These calculated values have been blurred a little, so none is exact.

Applied to H migration by the interstitial mechanism in LiTaO3 (R3c, rhombohedral, charge +1), approximate HSE06 gives the migration barrier Em in the [1 -1 -1] direction as 0.19 eV.
In the approximate r2SCAN description of O migration by the vacancy mechanism in ZrN (Fm-3m, rock-salt, on N's site, paired with a vacancy of N), the migration barrier for 3D diffusion is 3.39 eV.
If approximate r2SCAN is used for Ru migration by the interstitial mechanism in AlAs (F-43m, zinc-blende, charge 0, unpaired electrons: 2), the resulting migration barrier for 3D diffusion is about 1.70 eV.
The approximate r2SCAN data give the migration barrier Em in the [0 0 1] direction for In_i migration in zircon-type ZrSiO4 (q = +3) as 0.38 eV.
Our approximate r2SCAN estimate of the migration barrier for 3D diffusion for Mn_i migration in tetragonal SrTiO3 (q = +2, unpaired electrons: 3) (remark: If the spin changes on the way, to 5 unpaired electrons, the barrier in r2SCAN in the smaller cell could be as low as 1.53 eV) is about 1.80 eV.
At the approximate r2SCAN level, the migration barrier for 3D diffusion for La_i migration in zinc-blende BN (q = +3) (remark: In r2SCAN a form with the displaced host atom further from the guest, or the host further rearranged, lies up to 1.0 eV below the lowest compact form) is 3.99 eV.
For P_i migration in ZnTe (q = +1), the approximate HSE06 migration barrier for 3D diffusion is about 1.1 eV.
Approximate r2SCAN | Co_i migration in bixbyite Sc2O3 (q = +1, unpaired electrons: 2) | migration barrier for 3D diffusion | about 1.65 eV
The approximate r2SCAN result for the migration barrier for 3D diffusion of Ti_i migration in diamond-cubic C (q = 0) is about 1.41 eV.
The predicted migration barrier Em in the [1 0 1] direction for Cr_i migration in monoclinic ZrO2 (q = +3, unpaired electrons: 3), using approximate HSE06, is 2.02 eV.
If approximate r2SCAN is used for Zn_i migration in rhombohedral LiTaO3 (q = +2), the resulting Em in the (0 0 1) plane is 2.21 eV.
Approximate HSE06 Em in the (0 0 1) plane for H migration by the interstitial mechanism in SiC (P63mc, 4H, charge -1): about 2.87 eV.
Evaluating the migration barrier Em in the [0 1 0] direction for interstitial vanadium diffusion in ordered crystalline InGaZnO4 (q = +2, unpaired electrons: 3) (remark: In r2SCAN a form with the displaced host atom further from the guest, or the host further rearranged, lies up to 0.3 eV below the lowest compact form; At the lowest form or the saddle a carrier is only weakly bound, and spreads over much of the supercell) with approximate HSE06 gives about 1.2 eV.
Using approximate r2SCAN, we find that the migration barrier for 3D diffusion for Br_i migration in bixbyite Sc2O3 (q = +1) is 1.87 eV.
The migration barrier for 3D diffusion obtained with approximate r2SCAN for Ar_i migration in ZnSe (q = 0) is 0.16 eV.
